ML-r2SCAN+rVV10 with HSE06 band edges predicts that Ti(0001) on ZnF2(110) (rutile structure) has a Schottky barrier height for electrons of 1.13 eV. ML-r2SCAN meta-GGA predicts that HfZrZn4O8 (P-4m2) (temperature: 300) has an average lattice thermal conductivity κL at 300 K without isotope scattering (Boltzmann transport equation, r2SCAN) of 8.9 W/m·K. ML-r2SCAN on a learned potential's paths predicts that Sc migration by the vacancy mechanism in ScN (Fm-3m) (charge: 3, path: the easiest) has a migration barrier of 3.38 eV. ML-r2SCAN meta-GGA predicts that the interface between Ir3Ta and a-ZrO2 (remark: a learned potential made the glass; this method failed a lab check) has an effective workfunction Φ_eff of 4.51 eV. ML-r2SCAN+rVV10 predicts that MgAl2Se4(0001) (R-3m) deposited on CdGeAs2(101) (I-42d) (remark: this method failed a lab check) has an ideal work of separation of 0.19 J m⁻². ML-r2SCAN+rVV10 with HSE06 band edges gives the GdGaO3(110) (Pnma)/LiI(111) (Fm-3m) heterojunction (remark: 4f levels left out) a hole barrier from the film into the substrate of -2.09 eV. ML-r2SCAN+rVV10 gives NiAl(110) on Sn-terminated Ti2SnC(0001) (remark: this method failed a lab check) an ideal work of separation of 2.08 J m⁻². ML-r2SCAN meta-GGA predicts that the GaP(001)/FeB4 interface has an areal energy density of the interface of 1.71 J m⁻². ML-r2SCAN+rVV10 predicts that amorphous As80Ga15Ni5 oxide (remark: a learned potential made the glass) has a modulus of elasticity of 47.7 GPa. ML-r2SCAN+rVV10 gives the (110) surface of C20H12Mg3N14S6 (P-1) (from the bulk band edges) an ionisation energy of 6.34 eV. ML-r2SCAN meta-GGA gives NbPbRbO4 (P21/m, #11) a conduction-band effective mass of 1.35 m_e. ML-r2SCAN meta-GGA gives Pd2Cu4Hf3 (P-3m1, #164) a formation energy of -0.29 eV atom⁻¹. ML-r2SCAN with HSE06 band edges predicts that the N-terminated diamond(001)/ErGa2 interface (remark: this method failed a lab check; 4f levels left out) has a Schottky barrier height for electrons of 3.42 eV. ML-r2SCAN meta-GGA predicts that the (121) surface of Ti3Cu4Si4 (Immm) has a work function φ of 4.56 eV. ML-r2SCAN meta-GGA gives C4H6CoN14(0 1 0) surface (P-1, #2) an ionisation energy of 5.02 eV. ML-r2SCAN and HSE06 gives SnHgAg2TeS3 (Cm, #8) an optical dielectric constant of 8.1.